Estimates, from a fitted model

For each compound: ML-estimated formation enthalpy [eV/atom]; ML-estimated average atomic volume [Å³]; ML-estimated highest phonon frequency [cm⁻¹]
RbF3 | -1.5 17.86 602
Mo13O34 | -1.9 14.88 990
W3In2O9 | -2.0 12.19 798
Ga4Nb3LuSr2Se17 | -1.1 25.5 320
MnCe3Br3O5 | -3.0 18.91 630
Fm-3m B2ScGa | -0.65 11.57 749
VDy | 0.08 22.0 192
NiH4Cl2O2 | -1.1 11.94 2737
Mn2NaS4 | -0.9 19.94 391
Rb17P4 | -0.24 60.2 158
Pd2Ni2Y3Yb | -0.60 21.0 203
terbium trialuminide (TbAl3) | -0.46 19.54 317
Pnma BiCsCl4 | -1.5 32.8 274
SbAu2 | -0.02 20.0 151
CuCo2Ge | -0.10 11.59 282
H28PdC16O2 | -0.12 8.72 3387